Inset: Sr2GeO4; ML-estimated refractive index n = 1.8.